Estimates, from a fitted model

The reference value for the ML-estimated melting point T_m of Li2Dy3I11 is 943 kelvins.